Task: estimate the ML-HSE06 + SOC result for In0.0625Al0.9375Sb/In0.9375Al0.0625As, (001) orientation, at the in-plane lattice constant of InP (remark: this method failed a lab check).
Answer: valence band offset Ev(first layer) − Ev(second layer) 0.44 eV

Task: estimate the ML-HSE06 + SOC result for CdSe/Hg0.1875Cd0.8125S0.6875Se0.3125, (110) orientation, at the in-plane lattice constant of Zn0.75Mg0.25Te (remark: this method failed a lab check).
Answer: valence band offset Ev(first layer) − Ev(second layer) 0.09 eV

Task: estimate the ML-HSE06 + SOC result for InAs/InAs0.5Sb0.5, (001) orientation, at the in-plane lattice constant of GaSb (remark: this method failed a lab check).
Answer: valence band offset Ev(first layer) − Ev(second layer) -0.48 eV

Task: estimate the ML-HSE06 + SOC result for In0.3125Al0.6875N/AlN, (10−10) orientation, at the in-plane lattice constant of GaN (remark: this method failed a lab check).
Answer: valence band offset Ev(first layer) − Ev(second layer) 0.52 eV

Task: estimate the ML-HSE06 + SOC result for In0.5625Al0.4375As/InAs0.25P0.75 on In0.9375Al0.0625As(110) (remark: this method failed a lab check).
Answer: valence band offset Ev(first layer) − Ev(second layer) 0.10 eV

Task: estimate the ML-HSE06 + SOC result for In0.875Ga0.125As/In0.0625Al0.9375As, (001) orientation, at the in-plane lattice constant of InP (remark: this method failed a lab check).
Answer: valence band offset Ev(first layer) − Ev(second layer) 0.46 eV

Q: What does ML-HSE06 + SOC give for In0.3125Ga0.6875P/ZnS0.5Se0.25Te0.25, (001) orientation, at the in-plane lattice constant of GaAs (remark: this method failed a lab check)?
A: The valence band offset Ev(first layer) − Ev(second layer) is 0.22 eV.

Task: estimate the ML-HSE06 + SOC result for Zn0.75Mg0.25S0.125Se0.875/Zn0.5625Cd0.4375Se0.75Te0.25, (110) orientation, at the in-plane lattice constant of GaAs (remark: this method failed a lab check).
Answer: valence band offset Ev(first layer) − Ev(second layer) -0.88 eV

Task: estimate the ML-HSE06 + SOC result for Al0.375Ga0.625As/ZnSe on Si0.25Ge0.75(001) (remark: this method failed a lab check).
Answer: valence band offset Ev(first layer) − Ev(second layer) 0.75 eV

Q: What does ML-HSE06 + SOC give for Al0.75Ga0.25As/In0.1875Al0.8125As0.3125P0.6875, (001) orientation, at the in-plane lattice constant of GaAs (remark: this method failed a lab check)?
A: The valence band offset Ev(first layer) − Ev(second layer) is 0.31 eV.

Q: What does ML-HSE06 + SOC give for In0.9375Ga0.0625P/In0.5Al0.5P, (001) orientation, at the in-plane lattice constant of In0.625Ga0.375As (remark: this method failed a lab check)?
A: The valence band offset Ev(first layer) − Ev(second layer) is 0.10 eV.

Task: estimate the ML-HSE06 + SOC result for Mg0.3125Zn0.6875O/Al0.6875Ga0.3125N on AlN(0001) (remark: this method failed a lab check).
Answer: valence band offset Ev(first layer) − Ev(second layer) 0.40 eV

Task: estimate the ML-HSE06 + SOC result for Al0.875Ga0.125As/AlAs0.875P0.125, (001) orientation, at the in-plane lattice constant of In0.75Ga0.25P (remark: this method failed a lab check).
Answer: valence band offset Ev(first layer) − Ev(second layer) 0.10 eV

Q: What does ML-HSE06 + SOC give for Ge/Zn0.6875Mg0.3125S0.875Se0.125 on Zn0.375Cd0.625Se(001) (remark: this method failed a lab check)?
A: The valence band offset Ev(first layer) − Ev(second layer) is 1.96 eV.

Q: What does ML-HSE06 + SOC give for In0.1875Al0.1875Ga0.625As/Hg0.125Zn0.375Mg0.5S0.125Te0.875, (001) orientation, at the in-plane lattice constant of CdS0.5Te0.5 (remark: this method failed a lab check)?
A: The valence band offset Ev(first layer) − Ev(second layer) is 0.59 eV.

Q: What does ML-HSE06 + SOC give for InP/GaAs0.0625Sb0.9375, (001) orientation, at the in-plane lattice constant of InP (remark: this method failed a lab check)?
A: The valence band offset Ev(first layer) − Ev(second layer) is -1.21 eV.